The following values are all machine-learning estimates of the named functional's results, rather than calculations or measurements. Some random noise has been added.

Our ML-predicted r2SCAN estimate of the work of separation after relaxation for a film of Ir(111) on HfO2(101) (tetragonal zirconia structure) with 3/4 ML of sulfur at the interface (remark: not checked against measurements) is about 0.08 J m-2.
Entry for the vacancy-palladium pair (V_{O}–Pd_{i}) in C-type Y2O3: ML-predicted HSE06 binding energy (positive if they attract) (between neutral defects) = about 3.89 eV.
Using ML-predicted r2SCAN+rVV10, we find that the interfacial work of separation for the interface between Sn(100) and ZnWO4(010) (wolframite type) containing nitrogen at 3.3 atoms per nm² (remark: this method failed a lab check: a work of adhesion's change between two substrates) is 0.7 J m-2.
The value we adopt for the ML-predicted r2SCAN dopant segregation energy (best interface site relative to the semiconductor interior, negative if the interface is preferred) of antimony on a host lattice site placed at the VGe2-on-Si(110) interface (remark: an idealized interface) is -0.7 eV.
In the ML-predicted r2SCAN description of the scandium interstitial at the SiGe(100) face beneath a layer of V3Si (remark: an idealized interface), the dopant segregation energy is about -2.1 eV.
This section concerns an overlayer of Rh(111) on SiO2(111) (α-cristobalite structure) with 3.8 atoms/nm² of aluminum at the buried interface (remark: not checked against measurements), whose relaxed film-substrate work of separation in ML-predicted r2SCAN is 1.76 J m-2.
In ML-predicted HSE06, the binding energy (positive if they attract) (between neutral defects) associated with Ni_i-B_i in anatase titanium dioxide is about -0.6 eV.
What does ML-predicted HSE06 give for the stepwise interstitial binding energy of an extra titanium atom between lattice sites attached to the dopant-decorated vacancy As2V in α-germanium (remark: all defects neutral)? 3.03 eV.
Within ML-predicted HSE06, the binding energy Eb (neutral pair from neutral constituents, positive = bound) for a pair made of interstitial scandium and substitutional sulfur on the oxygen site (Sc_i–S_O) in alpha-alumina (R-3c, #167) comes to -0.2 eV.
Q: What is the ML-predicted r2SCAN+rVV10 relaxed work of adhesion for the Nb(110)/HfSi2(111) (C49 type) boundary decorated with an amount of oxygen equivalent to 1.07 ML (remark: this method has passed no lab check, and failed one on pairs that react)? A: 1.1 J m-2.
When Al(001)/MgO(001) (rock salt type) with 0.90 ML of oxygen between film and substrate (remark: not checked against measurements) is treated with ML-predicted r2SCAN, the work of separation (relaxed, with the impurity staying on whichever surface gives the lower energy) is 0.6 J m-2.
ML-predicted r2SCAN | interstitial niobium at the interface between NbN and Ge(100) (remark: an idealized interface) | interfacial dopant segregation energy | about -2.5 eV
The short answer is that the ML-predicted HSE06 association energy (neutral defects, positive if bound) for silicon-site cadmium complexed with germanium-site zirconium in zinc-blende SiGe (ordered alloy phase) is about 1.0 eV.
Based on ML-predicted HSE06, the E_bind (energy cost of separating the pair) for neutral defects for the N_O-Naᵢ complex in InGaZnO₄ (P2/m, ordered alloy phase) is estimated at 1.98 eV.
The defect-pair binding energy obtained with ML-predicted HSE06 for the nearest-neighbour configuration of one sulfur atom in place of a host Se atom and the vanadium-on-Mo substitution in single-layer MoSe2 (remark: all defects neutral) is 0.3 eV.
What does ML-predicted HSE06 give for the binding energy (positive if they attract) (between neutral defects) of the F-Cr pair (F_{As}–Cr_{i}) in cubic BAs? 1.8 eV.
For the relaxed work of separation (impurity left on the energetically preferred surface) for Cu(111)/HfSiO4(100) (zircon type) with 14.0 atoms of hydrogen per square nanometre between film and substrate (remark: this method failed a lab check: a work of adhesion's change between two substrates), the ML-predicted r2SCAN+rVV10 value is 0.5 J m-2.
